Estimates for ideal, clean interfaces

Mg4Ta2O9(0001) [P-3c1]/YAlO3(110) [Pnma] stack; ML-predicted r²SCAN+rVV10; work of separation W_sep: 2.03 J m⁻²
Fd-3m MgCu2(100) on P6/mmm SrPd5(11-21); ML-predicted r²SCAN+rVV10; work of separation W_sep: 3.41 J m⁻²